Q: What does ML-r²SCAN give for RbInOS (I2_12_12_1)?
A: The predicted band gap is 2.39 eV.

Task: estimate the ML-r²SCAN result for YS2 (Cmmm).
Answer: predicted band gap 0.44 eV

Q: What does ML-HSE06 + SOC give for the ZnxCd1−xTe (x = 0.625)/CdS interface grown on ZnTe(001) (remark: this method failed a lab check)?
A: The electron barrier from the first layer into the second is -0.98 eV.

Q: What does ML-r²SCAN+rVV10 give for a film of Ti(10-10) [P6_3/mmc] on BeTe(110) [F-43m] (remark: this method failed a lab check)?
A: The work of separation is 2.02 J/m².

Q: What does ML-HSE06 give for KNiPO4·H2O (110) (Pmn2_1) (from the bulk band edges)?
A: The ionization energy is 6.34 eV.

Task: estimate the ML-r²SCAN result for Sr2Pt4GaSi3 (P-4m2).
Answer: plasma frequency 4.75 eV

Q: What does ML-r²SCAN give for Y4Mg3Cu (P4/mmm)?
A: The plasma frequency is 3.26 eV.

Q: What does ML-r²SCAN give for Zn3BeS4 (I-42m)?
A: The static dielectric constant is 8.5.

Q: What does ML-HSE06 + SOC give for the InxGa1−xAs (x = 0.6875)/AlAs interface grown on GaAs(001) (remark: this method failed a lab check)?
A: The hole barrier from the first layer into the second is 0.80 eV.

Q: What does an ML model of a learned potential give for amorphous Si44Al43Y13 oxide?
A: The density is 2.87 g/cm³.

Task: estimate the ML-r²SCAN+rVV10 result for Na4Ag5CuCd4In10S24 (P1).
Answer: predicted band gap 0.91 eV

Q: What does ML-r²SCAN give for the crystalline Hf3W/a-Al2O3 interface, with 2 interfacial O atoms per nm² (remark: a learned potential made the glass)?
A: The unrelaxed work of separation is 3.42 J/m².

Q: What does ML-r²SCAN give for Sc3MgOs4 (I4/mmm)?
A: The formation energy is -0.19 eV/atom.

Q: What does ML-r²SCAN+rVV10 give for In12Bi2Sb4Se18S9 (C2/c) (at 300 K)?
A: The isotopically pure lattice thermal conductivity is 0.66 W/(m K).

Q: What does ML-HSE06 + SOC give for the AlxGa1−xSb (x = 0.6875)/InxAl1−xAs (x = 0.875) interface grown on GaSb(001) (remark: this method failed a lab check)?
A: The electron barrier from the first layer into the second is -1.24 eV.

Task: estimate the ML-r²SCAN+D3 result for amorphous Ge–Te–Se (47 at.% Ge, 16 at.% Te and 37 at.% Se) (remark: a learned potential made the glass).
Answer: predicted gap without tail states 1.30 eV

Q: What does ML-HSE06 give for InBiO3 (10-11) (P6_3/mmc) (from the bulk band edges)?
A: The ionization energy is 5.65 eV.

Task: estimate the ML-r²SCAN result for amorphous Sb–Te–Se–S (16 at.% Sb, 20 at.% Te, 60 at.% Se and 4 at.% S) (remark: a learned potential made the glass).
Answer: static dielectric constant 22.4

Task: estimate the ML-r²SCAN result for the crystalline Zr3TaC4/a-Al2O3 interface (remark: a learned potential made the glass).
Answer: unrelaxed work of separation 1.37 J/m²

Q: What does ML-r²SCAN+rVV10 give for Ti-terminated tetragonal perovskite-structured PbTiO3(100) with a K(110) overlayer (remark: this method failed a lab check)?
A: The work of separation is 0.96 J/m².

Q: What does ML-r²SCAN+U+rVV10 give for KCdMnCl5 (C2/c)?
A: The mean electron effective mass is 0.52 m_e.

Task: estimate the ML-r²SCAN+rVV10 result for the (001) surface of Bi3PSe3 (P21/m).
Answer: surface energy 0.24 J/m2

Task: estimate the ML-r²SCAN result for a neutral vacancy on the N sublattice in Cr4Mn2Ga3N3 (C2/c) (N-rich).
Answer: formation energy 1.71 eV

Task: estimate the ML-r²SCAN+rVV10 result for NaAl2SnP3 (R3m).
Answer: formation energy -0.54 eV/atom